Estimated by a model fitted to DFT

## cubic CaF2 (Fm-3m, no. 225), V(F)-mediated Se(F) diffusion, fluorite-type, 2+ charge state
ML-estimated HSE results
migration barrier: 2.07 eV